Surrogate-model predictions

ZrN(110) covered by Fe(110) / estimated r²SCAN+rVV10 (remark: this method has passed no lab check, and failed one on pairs that react) / work of separation (WoS) 3.79 J m⁻²
hexagonal Hf5Ge3(0001) on hexagonal Ti2GaC(0001) / estimated r²SCAN+rVV10 / work of interfacial separation 3.96 J m⁻²
cubic Fe4N(111) on hexagonal Cd(0001) / estimated r²SCAN+rVV10 / work of interfacial separation 2.37 J m⁻²
Pb(111) on Ti-ended CaTiO3(010) (orthorhombic perovskite structure) / estimated r²SCAN+rVV10 (remark: this method failed a lab check: a work of adhesion's change between two substrates) / work of separation (WoS) 0.5 J m⁻²
rhombohedral PtCoO2(01-12) on cubic Co2FeAl(110) / estimated r²SCAN+rVV10 / work of interfacial separation 3 J m⁻²
tetragonal IrO2(101) on orthorhombic MgB4(001) / estimated r²SCAN+rVV10 (remark: this method failed a lab check: work of separation) / work of interfacial separation 4.21 J m⁻²
hexagonal ZrB2(0001) on tetragonal MgF2(101) / estimated r²SCAN+rVV10 (remark: this method failed a lab check: work of separation) / work of interfacial separation 1.31 J m⁻²
WO2(100) covered by Al(001) / estimated r²SCAN+rVV10 (remark: this method has passed no lab check, and failed one on pairs that react) / work of separation (WoS) 2.08 J m⁻²
tetragonal In(101) on tetragonal ZrGeO4(001) / estimated r²SCAN+rVV10 (remark: this method failed a lab check: work of separation) / work of interfacial separation 0.51 J m⁻²
R-3m TlBiTe2(10-14) on Cmcm SnSe(010) / estimated r²SCAN+rVV10 / work of interfacial separation 0.44 J m⁻²
trigonal Co2AlSi2(0001) on hexagonal WSe2(0001) / estimated r²SCAN+rVV10 (remark: this method failed a lab check: work of separation) / work of interfacial separation 0.35 J m⁻²
tetragonal TaRu(110) on rhombohedral KDyS2(0001) / estimated r²SCAN+rVV10 (remark: this method failed a lab check: work of separation) / work of interfacial separation 0.4 J m⁻²
F-43m SiC(110) on Pnnm CaCl2(010) / estimated r²SCAN+rVV10 / work of interfacial separation 1.15 J m⁻²
hexagonal Ta2AlC(0001) on cubic YSe(100) / estimated r²SCAN+rVV10 / work of interfacial separation 2.17 J m⁻²
Pm-3m TiRu(110) on R-3m Cs2O(0001) / estimated r²SCAN+rVV10 (remark: this method failed a lab check: work of separation) / work of interfacial separation 0.65 J m⁻²
Nb2O5(111) covered by Ni(111) / estimated r²SCAN+rVV10 (remark: this method failed a lab check: a work of adhesion's change between two substrates) / work of separation (WoS) 1.26 J m⁻²
tetragonal Ba2ZrO4(001) on hexagonal MoTe2(0001) / estimated r²SCAN+rVV10 / work of interfacial separation 0.39 J m⁻²
orthorhombic RuB2(110) on cubic TiIr3(110) / estimated r²SCAN+rVV10 / work of interfacial separation 5.18 J m⁻²
PdSi(111) covered by Ir(001) / estimated r²SCAN+rVV10 (remark: this method has passed no lab check, and failed one on pairs that react) / work of separation (WoS) 4.66 J m⁻²
P4/nmm BaHCl(001) on Pa-3 MgTe2(100) / estimated r²SCAN+rVV10 / work of interfacial separation 0.23 J m⁻²
cubic TiRe(111) on cubic Ir(110) / estimated r²SCAN+rVV10 / work of interfacial separation 6.79 J m⁻²
Fm-3m YPo(100) on Fm-3m ZrN(100) / estimated r²SCAN+rVV10 / work of interfacial separation 1.19 J m⁻²
hexagonal BaAg5(10-10) on tetragonal ZrH2(101) / estimated r²SCAN+rVV10 / work of interfacial separation 1.48 J m⁻²
I41md NbP(101) on P-3m1 MgBr2(0001) / estimated r²SCAN+rVV10 (remark: this method failed a lab check: work of separation) / work of interfacial separation 0.24 J m⁻²
monoclinic Co2Al9(011) on rhombohedral Ti5Al2C3(0001) / estimated r²SCAN+rVV10 / work of interfacial separation 3.86 J m⁻²
cubic Pb(100) on cubic SrN2O6(100) / estimated r²SCAN+rVV10 (remark: this method failed a lab check: work of separation) / work of interfacial separation 0.3 J m⁻²
rhombohedral Ti8C5(01-12) on cubic Ag(111) / estimated r²SCAN+rVV10 / work of interfacial separation 2.1 J m⁻²
cubic Nb3Pt(111) on monoclinic V2O5(001) / estimated r²SCAN+rVV10 (remark: this method failed a lab check: work of separation) / work of interfacial separation 4.12 J m⁻²
Cmcm BaPd(111) on Pm-3m LaPd3(100) / estimated r²SCAN+rVV10 / work of interfacial separation 2.33 J m⁻²
cubic ScRh3(100) on cubic ZrO2(110) / estimated r²SCAN+rVV10 (remark: this method failed a lab check: work of separation) / work of interfacial separation 1.82 J m⁻²
monoclinic Nb2Se(001) on cubic NbN(100) / estimated r²SCAN+rVV10 / work of interfacial separation 1.36 J m⁻²
cubic Al(100) on cubic CeO2(110) / estimated r²SCAN+rVV10 (remark: this method failed a lab check: work of separation) / work of interfacial separation 1.45 J m⁻²